Machine-learning estimates, not calculations

monoclinic ZrO2 in P21/c, V_O-V_Zr pair by estimated HSE06 (remark: shallow levels aren't counted) → transition level above valence band (+2/+1) 1.17 eV
α-quartz SiO2, K at an interstitial site with Be on the Si sublattice as its nearest neighbour by ML-predicted HSE06 → binding energy of the pair in charge state 0 1.9 eV
rhombohedral LaAlO3, In_La-Sb_Al pair by ML-estimated HSE06 → binding energy (positive if they attract) (In_La(0) + Sb_Al(0) → In_La–Sb_Al(0)) 0.31 eV
Al2O3 in C2/m, Ba on the Al site paired with a Al vacancy in charge state -4, θ-phase by estimated r2SCAN → migration barrier 2.99 eV
BN in F-43m, Ag substituting for B directly beside the Mn interstitial by ML-estimated HSE06 (remark: shallow levels aren't counted) → (0/-1) level measured from the valence band maximum 3.45 eV
bulk 2H-WSe2, substitutional Sr on the W site directly beside an extra Cl atom between lattice sites by ML-estimated HSE06 → binding energy in the neutral charge state 1.83 eV
ZnO, H_int in charge state -1, wurtzite by ML-estimated r2SCAN → migration barrier 1.05 eV
wurtzite AlN in P63mc, N_i interstitial beside P replacing an Al atom by ML-HSE06 (remark: shallow levels aren't counted) → thermodynamic -1/-3 level above the valence band 5.42 eV